Source of all values: a machine-learned model estimating the named method's output, not calculations or measurements. Some random noise has been added.

With the estimated r2SCAN functional, the dopant segregation energy (best interface site relative to the semiconductor interior, negative if the interface is preferred) for substitutional Sb at the Ir2Si/Si(110) interface (remark: an idealized interface) works out to -1.0 eV.
The short answer is that the estimated HSE06 pair binding energy (energy of the isolated neutral defects minus that of the neutral pair) for the nearest-neighbour configuration of O occupying one Si site and Ag occupying one Si site in SiGe (F-43m) is 1.0 eV.
Turning to HfRh3 on Si(110) with the N interstitial at the interface (remark: an idealized interface), the estimated r2SCAN bulk-to-interface transfer energy (dopant energy at the best interface site minus that in the semiconductor) amounts to -1.4 eV.
The estimated r2SCAN+rVV10 value of the relaxed film-substrate work of separation for an overlayer of Cd(0001) on lithium niobate-type LiTaO3(11-20) with 4.9 atoms/nm² of P at the buried interface (remark: this method failed a lab check: a work of adhesion's change between two substrates) is 0.43 J/m².
Checked the estimated r2SCAN interfacial dopant segregation energy for P substituting for Ge at the interface of Ge(110) with an overlayer of Ag (remark: an idealized interface) and got -0.90 eV.
The entry for a single Ta interstitial at the buried interface of ErSi-covered Ge(110) (remark: an idealized interface) records the estimated r2SCAN best-site segregation energy (interface minus semiconductor interior) as about -3.0 eV.
The estimated r2SCAN result for the relaxed work of separation of the Na(110)/SnO(001) (litharge structure) boundary decorated with Mn at a dose of 1.0e15 cm^-2 (remark: not checked against measurements) is about 0.5 J/m2.
Turning to Li on the Mo sublattice paired with substitutional N on the S site at nearest-neighbour distance in MoS2 (P63/mmc), the estimated HSE06 binding energy (neutral pair relative to its separate neutral parts, positive if bound) amounts to 0.2 eV.
